Values estimated by a neural network for possibly hypothetical materials (not calculations)

Compound & Symmetry & Case & Theory & Remark & Result \\
\hline
Cs5SnSbP2 & Pm & - & ML-r2SCAN+rVV10 & - & shear modulus 7.0 GPa \\
LiTl2OsBr8 & P2/m & - & ML-HSE06 & - & predicted band gap 0.28 eV \\
crystalline ZrTc on amorphous ZrO2 with 4.5 O/nm² between them & - & - & ML-r²SCAN & a learned potential made the glass & unrelaxed work of separation 4.01 J/m² \\
Sr2IrO5 & R3 & - & ML-r²SCAN & - & electronic permittivity by r2SCAN 5.56 \\
Mn2Fe11Ga3 & Pm-3m & - & ML-r²SCAN & - & predicted band gap 0.00 eV \\
SrSi4O9 & P321 & neutral vacant Si site (VSi), Si-rich & ML-r²SCAN & - & defect formation energy 12.93 eV \\
a-Y0.94Mg0.06O1.051N0.279 & - & - & ML-r²SCAN & a learned potential made the glass & predicted gap with tail states 2.70 eV \\
AgScSi2As4 & I-4 & - & ML-r2SCAN+rVV10 & - & energy of formation -0.25 eV per atom \\
Ba8Pd5Pt & I-4 & - & ML-r²SCAN & - & plasma frequency 1.97 eV \\
GeMnO3 & Pnma & - & ML-HSE06 & - & electronic permittivity 4.17 \\
Fe76Ti12Si12 amorphous alloy & - & - & ML-r²SCAN & a learned potential made the glass & density 6.86 g/cm³ \\
RbY2CsS4 & Cmcm & - & ML-r²SCAN & - & mean lattice thermal conductivity with one isotope of each element at 300 K by the Boltzmann equation in r2SCAN 2.48 W/(m K) \\